Estimated by a model fitted to DFT

surrogate r2SCAN+rVV10 run on Ni3B(010) [Pnma] on an AlSb(111)B [F-43m] substrate (remark: this method failed a lab check: work of separation) finished: work of separation W_sep = 2.83 J/m2
surrogate r2SCAN+rVV10 run on Bi(01-15) [R-3m] on a W5Si3(110) [I4/mcm] substrate finished: work of separation W_sep = 2.15 J/m2
surrogate r2SCAN+rVV10 run on ScN(100) [Fm-3m] on an AgBr(100) [Fm-3m] substrate finished: work of separation W_sep = 0.64 J/m2
surrogate r2SCAN+rVV10 run on ScGe(111) [Cmcm] on a Si(100) [Fd-3m] substrate (remark: this method failed a lab check: work of separation) finished: work of separation W_sep = 1.74 J/m2
surrogate r2SCAN+rVV10 run on Pd2Ge(11-21) [P-62m] on an YbIn(110) [Pm-3m] substrate finished: work of separation W_sep = 2.44 J/m2
surrogate r2SCAN+rVV10 run on LaPt2(100) [Fd-3m] on a NbRh3(110) [Pm-3m] substrate finished: work of separation W_sep = 4.31 J/m2
surrogate r2SCAN+rVV10 run on RuAl(110) [Pm-3m] on a PbF2(110) [Fm-3m] substrate (remark: this method failed a lab check: work of separation) finished: work of separation W_sep = 1.02 J/m2
surrogate r2SCAN+rVV10 run on LaBi(100) [Fm-3m] on a BaAg5(10-10) [P6/mmm] substrate finished: work of separation W_sep = 1.09 J/m2